Surrogate-model predictions for real and hypothetical materials (not first-principles results):

With ML-r²SCAN+rVV10, we obtain for amorphous Hf47B28Nb25 oxide (remark: a learned potential made the glass) a volumetric mass density of 6.23 g/cm^3.
With ML-r2SCAN meta-GGA, we obtain for Sr2Ga3Pt2 (I212121, No. 24) (remark: without LO-TO splitting) an ω_max(Γ) of 221 cm⁻¹.
Calculations on NaSr2Pt6Au12 (P-1, No. 2) with ML-r2SCAN meta-GGA yield a ΔH_f of -0.35 eV atom⁻¹.
Calculations on In0.625Ga0.375As0.6875P0.3125/Hg0.25Zn0.5Mg0.25S on GaAs(001) with ML-HSE06 + spin-orbit coupling (remark: this method failed a lab check) yield a band offset CBM(Hg0.25Zn0.5Mg0.25S) − CBM(In0.625Ga0.375As0.6875P0.3125) of 0.12 eV.
Calculations on GdB6 on GaSb(001) with ML-r²SCAN with HSE06 band edges (remark: this method failed a lab check; 4f levels left out) yield a Schottky barrier height for electrons of 0.28 eV.
With ML-HSE06 hybrid DFT, we obtain for SnMg26O27 (F-43m, No. 216) an estimated E_gap of 2.55 eV.
Calculations on YBi7Ti16O44 (P1, No. 1) with ML-r²SCANh yield an estimated E_gap of 3.57 eV.
Calculations on the (011) facet of MnFe6B2 (Immm, No. 71) with ML-r2SCAN meta-GGA yield a work function φ of 4.28 eV.
With ML-r²SCAN+rVV10 with HSE06 band edges, we obtain for monoclinic SrBiO3 (011) with an α-Li2O (111) overlayer a band offset VBM(Li2O) − VBM(SrBiO3) of -1.17 eV.
With ML-r²SCAN+rVV10, we obtain for Cs4MgBiSb (R3m, No. 160) (temperature: 300) an isotopically pure average lattice thermal conductivity at 300 K (r2SCAN, BTE) of 0.42 W/(m·K).
Calculations on the (001) facet of Rh2PdSb (P4/mmm, No. 123) with ML-r2SCAN meta-GGA yield a work function φ of 4.42 eV.
With ML-r²SCAN+rVV10, we obtain for amorphous S28P28Se44 (remark: a learned potential made the glass) a Young's modulus E of 13.0 GPa.